Estimates, from a fitted model

For each compound: ML-estimated thermal expansion coefficient α [10⁻⁶/K]; ML-estimated melting temperature [K]
NaTeH3O5 (Cc): 22.3, 770
Ni3Sb2: 14.2, 1300
Al0.96P0.04: 20.5, 930
KCrV2O7: 12.4, 1400
NaLu(WO4)2: 10.1, 1500
GeNb2O6: 6.0, 1500
Sr0.2Ca0.8F2: 19.9, 1500
CsF2: 33.8, 580